Task: estimate the ML-r²SCAN+rVV10 result for the (201) surface of Ag5SbTe [P4/mmm].
Answer: E_surf 0.65 J m-2

Task: estimate the ML-r²SCAN+rVV10 with HSE06 band edges result for the point defect Li_{Mg} in orthorhombic ordered Mg0.25Cd0.75Te [Amm2] (remark: further charges may be stable).
Answer: acceptor ionization energy (0/-) 0.09 eV

Q: What does ML-r²SCAN give for orthorhombic Cu3MnO4 [Pmn2_1]?
A: The predicted energy band gap is 0.00 eV.

Task: estimate the ML model of a dielectric-dependent hybrid with spin–orbit coupling result for the LaGaO3/PbTi0.5Sn0.5O3 heterojunction grown on LaSc0.75In0.25O3(001) (remark: this method failed a lab check).
Answer: band offset CBM(PbSn0.5Ti0.5O3) − CBM(LaGaO3) -1.29 eV

Task: estimate the ML-r²SCAN+rVV10 result for a-Si0.76B0.24O1.49N0.26 (remark: a learned potential made the glass).
Answer: density ρ 2.22 g/cm3

Task: estimate the ML-r²SCAN result for orthorhombic HfMoO4 (111) [Pban].
Answer: E_surf 1.41 J m-2

Q: What does ML-r²SCAN with HSE06 band edges give for the point defect Rb_{i} in monoclinic RbTaOBr4 [C2] (remark: further charges may be stable)?
A: The (+/0) defect level above the top of the valence band is 2.82 eV.

Task: estimate the ML-HSE06 with spin–orbit coupling result for the ZnTe0.5625Se0.4375/ZnSe heterojunction grown on CdS(110) (remark: this method failed a lab check).
Answer: band offset CBM(ZnSe) − CBM(ZnSe0.4375Te0.5625) -0.52 eV